Surrogate-model predictions

1. V(110) on B-ended ZrB2(0001) (aluminium diboride structure): estimated r²SCAN+rVV10 (remark: this method has passed no lab check, and failed one on pairs that react) reversible work per unit area to separate the interface into two free surfaces 6.8 J/m^2
2. P-3m1 Ni2In3(0001) on F-43m GaP(110): estimated r²SCAN+rVV10 (remark: this method failed a lab check: work of separation) work per unit area to separate the interface into two free surfaces 1.23 J/m^2
3. cubic YPd3 (110)/cubic Ge (110) stack: estimated r²SCAN+rVV10 (remark: this method failed a lab check: work of separation) work per unit area to separate the interface into two free surfaces 3 J/m^2
4. CuPd(110) on HfO2(001) (baddeleyite structure): estimated r²SCAN+rVV10 (remark: this method failed a lab check: a work of adhesion's change between two substrates) reversible work per unit area to separate the interface into two free surfaces 1.4 J/m^2
5. SiC (110) [F-43m]/cubic HfO2 (110) stack: estimated r²SCAN+rVV10 work per unit area to separate the interface into two free surfaces 2.35 J/m^2
6. rhombohedral Ba2NF (0001)/rhombohedral RbDyS2 (0001) stack: estimated r²SCAN+rVV10 work per unit area to separate the interface into two free surfaces 0.32 J/m^2
7. trigonal B2O3 (01-11)/hexagonal BN (0001) stack: estimated r²SCAN+rVV10 work per unit area to separate the interface into two free surfaces 0.3 J/m^2
8. trigonal BeF2 (10-11)/cubic CdTe (110) stack: estimated r²SCAN+rVV10 work per unit area to separate the interface into two free surfaces 0.46 J/m^2
9. cubic Ir (111)/cubic BAs (111)B stack: estimated r²SCAN+rVV10 (remark: this method failed a lab check: work of separation) work per unit area to separate the interface into two free surfaces 3.32 J/m^2
10. tetragonal Sn (101)/cubic ZnGa2O4 (111) stack: estimated r²SCAN+rVV10 (remark: this method failed a lab check: work of separation) work per unit area to separate the interface into two free surfaces 1.98 J/m^2
11. tetragonal AlGaAs2 (100) [zincblende (110)]/SiO2 (100) [P41212] stack: estimated r²SCAN+rVV10 work per unit area to separate the interface into two free surfaces 1.58 J/m^2
12. polar orthorhombic hafnia-structured ZrO2 (110) covered by Sc (0001): estimated r²SCAN+rVV10 (remark: this method failed a lab check: a work of adhesion's change between two substrates) reversible work per unit area to separate the interface into two free surfaces 2.38 J/m^2